Q: What does ML-r2SCAN meta-GGA give for InLu3N4 (P2/c)?
A: The ion-clamped dielectric constant is 8.1.

Task: estimate the ML-HSE06 hybrid DFT result for Sc2LuNdO6 (P21/m).
Answer: ion-clamped dielectric constant 4.16

Task: estimate the ML-r2SCAN meta-GGA result for ordered ZnSn0.5Ge0.5P2 (I-4).
Answer: ion-clamped dielectric constant 10.5

Q: What does ML-r2SCAN meta-GGA give for Sr7In3Ge3Sb2H5 (P-4)?
A: The ion-clamped dielectric constant is 10.6.

Q: What does ML-HSE06 hybrid DFT give for Al2BSbO7 (P1)?
A: The ion-clamped dielectric constant is 3.26.

Task: estimate the ML-HSE06 hybrid DFT result for HgFe2MnGeO7 (P-1).
Answer: ion-clamped dielectric constant 4.48

Task: estimate the ML-r²SCAN+U and HSE06 result for TlB3S2O14H6 (R-3m).
Answer: ion-clamped dielectric constant 2.51

Q: What does ML-HSE06 hybrid DFT give for YI3 (P-31m)?
A: The ion-clamped dielectric constant is 3.99.

Task: estimate the ML-HSE06 hybrid DFT result for NbAgKOF5 (P4/nmm).
Answer: ion-clamped dielectric constant 2.33

Task: estimate the ML-r2SCAN meta-GGA result for C49H26 (P1).
Answer: ε_∞ (r2SCAN) 3.89

Task: estimate the ML-r²SCAN+U and HSE06 result for MnSeO4·H2O (C2/c).
Answer: ion-clamped dielectric constant 2.73

Task: estimate the ML-r2SCAN meta-GGA result for Ag2NpAcNa2S6 (C2/c).
Answer: ε_∞ (r2SCAN) 6.88

Q: What does ML-HSEsol give for Rb2Mg3Ge4Au6S15 (P21/m)?
A: The ion-clamped dielectric constant is 4.86.

Q: What does ML-HSE06 hybrid DFT give for Mo4Y2O15 (C2)?
A: The ion-clamped dielectric constant is 3.62.

Task: estimate the ML-r²SCAN and HSE06 result for MoSn2TiO8 (P31m).
Answer: ion-clamped dielectric constant 5.15

Task: estimate the ML-r2SCAN meta-GGA result for In2TeSe4 (I4/m).
Answer: ion-clamped dielectric constant 9.0

Task: estimate the ML-r²SCAN+U result for TaMgLiP2O9 (Pccm).
Answer: ion-clamped dielectric constant 3.00

Task: estimate the ML-PBE0 result for MoNaF5 (P21/c).
Answer: ion-clamped dielectric constant 2.08

Q: What does ML-HSE06 hybrid DFT give for In3BiSr2O8 (R3m)?
A: The ion-clamped dielectric constant is 3.86.

Task: estimate the ML-r2SCAN meta-GGA result for YSbO4 (P2/c).
Answer: ion-clamped dielectric constant 4.00

Q: What does ML-r2SCAN meta-GGA give for Sr2Mg3ZnP9N15O6 (P-1)?
A: The ion-clamped dielectric constant is 3.61.

Task: estimate the ML-HSE06 hybrid DFT result for Ag3K2CsAs2 (R-3m).
Answer: ion-clamped dielectric constant 7.03

Q: What does ML-HSE06 hybrid DFT give for RhFeZnO4 (Imma)?
A: The ion-clamped dielectric constant is 5.32.

Q: What does ML-HSE06 hybrid DFT give for Nb2U2O11 (P21/c)?
A: The ion-clamped dielectric constant is 4.31.